ML estimates for known or invented materials (not calculations):

With ML-DFT-r2SCAN, we obtain for MgCoB (Pnma) a bulk resistivity at room temperature of 27.0 uOhm cm.
With ML-r2SCAN on a learned potential's paths, we obtain for cobalt diffusion via vacancies in CoAlGe (P4/nmm) (path: the easiest) a migration energy barrier of 2.17 eV.